Within ML-r2SCAN+rVV10 with HSE06 band edges, a V$_{\mathrm{P}}$ center in trigonal MgCa$_2$P$_2$ in P$\bar{3}$m1 (in the growth limit that most favours this defect) (remark: further charges may be stable) is found to have a defect formation energy E^f for a mid-gap Fermi level of 0.76 eV. Within ML-HSE06 hybrid DFT, tetragonal Zn$_2$Ni$_3$Pd$_{18}$Pt in P4/mmm is found to have a predicted electronic band gap of 0.00 eV. Within ML-r2SCAN+rVV10, cubic CaO(100) covered by orthorhombic AlGaN$_2$(010) [wurtzite (10-10)] (remark: this method failed a lab check) is found to have an interfacial work of separation of 1.05 J/m². Fm-3m Ir(110) on P63mc BeO(10-10) was studied in ML-r2SCAN+rVV10 (remark: this method failed a lab check), where its interfacial work of separation equals 1.37 J/m².